Within ML-r2SCAN, SrNi2Sn [P6_3/mmc] is found to have a reflectance (λ = 550 nm) of 45.2 %. Within ML-r2SCAN, Ru2VIn [P4/mmm] is found to have a reflectance (λ = 633 nm) of 60.2 %.